These calculated values have been blurred a little, so none is exact

Within approximate hybrid DFT (HSE06), a strontium-on-hafnium substitution adjacent to a tungsten-on-hafnium substitution in ordered Hf0.5Zr0.5O2 (#7) (ordered alloy structure) is found to have a charge-state transition level (2-/1-) under the CBM of 1.45 eV.
A carbon-on-oxygen substitution adjacent to an yttrium-on-hafnium substitution in polar orthorhombic hafnium dioxide (#29) was studied in approximate hybrid DFT (HSE06), where its charge-state transition level (1-/0) under the CBM equals 2.9 eV.
Within approximate hybrid DFT (HSE06), In on Zn's site next to a vacancy of Zn in wurtzite ZnO (P63mc) is found to have an association energy (neutral pair from neutral constituents, isolated defects minus complex) of 2.47 eV.
A germanium-on-zirconium substitution adjacent to the zirconium vacancy in monoclinic zirconium oxide was studied in approximate hybrid DFT (HSE06) (remark: the host may rearrange around Ge_Zr–v_Zr(0); the host may rearrange around v_Zr(0); v_Zr can rearrange into a lower defect), where its association energy (Ge_Zr[0] + V_Zr[0] -> (Ge_Zr-V_Zr)[0], isolated defects minus complex) equals 1.16 eV.
Within approximate hybrid DFT (HSE06), interstitial antimony diffusion in β-gallia (q = +5) (remark: r2SCAN's barrier changed by +0.42 eV from the smaller supercell to the larger, so it may not be converged in the cell's size; In r2SCAN a form with the displaced host atom further from the guest, or the host further rearranged, lies up to 0.7 eV below the lowest compact form; The r2SCAN search in 90 sites also met a path whose top is at only about 1.3 eV) is found to have an energy barrier for migration along [0 0 1] of 1.81 eV.
P on S's site next to a vacancy of S in 2H-MoS2 (P63/mmc) was studied in approximate hybrid DFT (HSE06), where its association energy (P_S[1-] + V_S[0] -> (P_S-V_S)[1-], isolated defects minus complex) equals 0.23 eV.
Within approximate hybrid DFT (HSE06), a vacancy of Si next to interstitial H in Si2N2O (Cmc21) (remark: the host may rearrange around v_Si–H_i(0); v_Si–H_i(0) may not be converged; v_Si can rearrange into a lower defect) is found to have an association energy (neutral pair from neutral constituents, isolated defects minus complex) of 4.79 eV.
Within approximate hybrid DFT (HSE06), an aluminum-on-silicon substitution adjacent to the hydrogen interstitial in zinc blende silicon carbide is found to have an association energy (Al_Si[1-] + H_i[1+] -> (Al_Si-H_i)[0], isolated defects minus complex) of 1.43 eV.